Surrogate-model predictions for materials that may not exist.

When an Al(111)/LiCl(001) stack is calculated with ML-r2SCAN+rVV10 (remark: this method failed a lab check), the interfacial work of separation is 0.22 J/m^2.
We ran ML-r²SCAN on yttrium disulfide (space group P-1) (temperature: 300) and found that its lattice contribution to the thermal conductivity at 300 K (directional average, single isotope per element, r2SCAN + BTE) is 3.7 W m⁻¹ K⁻¹.
When ordered K0.5Rb0.5ReO4 (space group I-4) is calculated with ML-r²SCAN, the heat of formation is -2.00 eV/atom.
We ran ML-HSE on Na3K3Lu4O9 (space group P2_1/m) and found that its ε_∞ is 3.09.
When SrP4Te2 (space group Pnma) is calculated with ML-r2SCAN+rVV10, the heat of formation is -0.55 eV/atom.
We ran ML-r2SCAN+rVV10 on Cd4BeIn2Te8 (space group I-4m2) (temperature: 300) and found that its lattice contribution to the thermal conductivity at 300 K (directional average, single isotope per element, r2SCAN + BTE) is 2.69 W m⁻¹ K⁻¹.
When CaRu4Sn12 (space group R3m) is calculated with ML-r²SCAN, the heat of formation is -0.19 eV/atom.
When MgAlVO4 (space group Imma) is calculated with ML-HSE06 with spin-orbit coupling where it matters, over all directions, the CBM effective mass is 4.2 m_0.